Estimated by a model fitted to DFT

When substitutional Te on the O sublattice diffusing with a O vacancy [+2] in GeO2 (P42/mnm) (rutile) is calculated with surrogate r2SCAN, the migration barrier is 3.05 eV.
When mobile interstitial Cl carrying total charge +1 in MoS2 (bulk 2H) is calculated with ML-r2SCAN, the migration energy is 0.75 eV.
We ran ML-predicted r2SCAN on Bi migration by the interstitial mechanism in LiTaO3 (R3c) (rhombohedral, charge +5) and found that its migration barrier is 3.57 eV.
We ran ML-r2SCAN on Se on Te moving with a neighbouring V_Te in charge state 0 in CdTe (F-43m) (zinc-blende) and found that its activation energy for migration is 1.66 eV.
When the +2 state of the interstitial S atom in tetragonal ZrO2 is calculated with estimated r2SCAN, the activation energy for migration is 1.36 eV.
When Ru in interstitial configuration, q = +3 in bixbyite In2O3 is calculated with ML-predicted r2SCAN, the kinetic barrier to long-range diffusion is 1.66 eV.
When diffusing Ga interstitials, q = -1 in SiO2 (P3221) (α-quartz) is calculated with surrogate r2SCAN, the long-range migration barrier is 0.62 eV.
We ran ML-predicted r2SCAN on I migration by the interstitial mechanism in ZnSe (F-43m) (zinc-blende, charge +1) and found that its rate-limiting migration barrier is 0.64 eV.
We ran surrogate r2SCAN on H migration by the vacancy mechanism in Ni (Fm-3m) (fcc, on Ni's site, paired with a vacancy of Ni) and found that its migration barrier is 0.83 eV.
When N atom at an interstitial site, q = +3 in ZnO (wurtzite) is calculated with ML-r2SCAN, the rate-limiting migration barrier is 1.34 eV.
When In(i)^+1 in HfO2 (Pca21) (polar orthorhombic) is calculated with ML-predicted r2SCAN, the migration enthalpy is 1.66 eV.
We ran ML-predicted HSE06 on vacancy-mediated Bi_C (V_C partner) carrying total charge -2 in C (diamond-cubic) and found that its migration energy is 9.67 eV.
When Re atom at an interstitial site in charge state +3 in BN (zinc-blende) is calculated with ML-estimated r2SCAN, the energy barrier for diffusion (excluding formation) is 2.53 eV.
We ran ML-estimated r2SCAN on F on interstitial sites in bcc Ta and found that its long-range migration barrier is 0.81 eV.
When the Ge interstitial with charge 0 in SnO2 (rutile) is calculated with ML-estimated r2SCAN, the migration barrier is 0.62 eV.
We ran ML-estimated HSE06 on Lu interstitial [+1] in zinc-blende ZnTe and found that its hopping barrier for long-range diffusion is 1.36 eV.
We ran ML-predicted HSE06 on interstitial Sr atoms, q = +2 in AlN (P63mc) (wurtzite) and found that its activation energy for migration is 1.15 eV.
We ran surrogate r2SCAN on F on Si moving with a neighbouring V_Si in orthorhombic NiSi and found that its migration energy is 1.48 eV.
We ran surrogate HSE06 on tantalum hopping via vacancies in SiC (P63mc) (4H, on Si's site, paired with a vacancy of Si, charge -1) and found that its migration barrier is 4.34 eV.
We ran ML-predicted HSE06 on Cr(i) with charge +3 in Si2N2O (orthorhombic) and found that its rate-limiting migration barrier is 0.69 eV.
When migration of interstitial Cr in InGaAs2 (P-4m2) (ordered zinc-blende, charge 0) is calculated with ML-estimated r2SCAN, the long-range migration barrier is 0.46 eV.
We ran estimated r2SCAN on Re_int^+2 in MgO (Fm-3m) (rock-salt) and found that its hopping barrier for long-range diffusion is 1.24 eV.
When interstitial Ni atoms carrying total charge +1 in HfSiO4 (zircon-type) is calculated with surrogate r2SCAN, the energy barrier for diffusion (excluding formation) is 0.48 eV.
We ran estimated r2SCAN on mobile interstitial W [+1] in silicon and found that its long-range migration barrier is 1.79 eV.